Machine-learning estimates, not calculations

Y₃Ge₄ (001) on a MgO (100) substrate | ML-r2SCAN+rVV10 (remark: this method failed a lab check: work of separation) | work of separation: 0.7 J/m²
P-3m1 SrZn2As2(10-11) on R-3m RbSmSe2(10-11) | ML-r2SCAN+rVV10 | work of separation: 0.6 J/m²
P4/mmm CoPt(001) on P42/mcm AgTaF6(001) | ML-r2SCAN+rVV10 (remark: this method failed a lab check: work of separation) | work of separation: 1 J/m²
NdPt₂ (110) on a Ti₂AlN (0001) substrate | ML-r2SCAN+rVV10 | work of separation: 4.3 J/m²